Surrogate-model predictions

PdS (110) (P4_2/m) covered by NiSi2 (110) (Fm-3m) by ML-predicted r2SCAN+rVV10 (remark: this method failed a lab check: work of separation) => separation work 1.5 J/m2